| Crystal | Space group | Method | Formation energy [eV/atom] |
|---|---|---|---|
| orthorhombic LaTe2Al | Pnma | ML-DFT-r2SCAN | -1.2 |
| monoclinic BiLuBa2O6 | P21/c | ML-DFT-r2SCAN | -2.7 |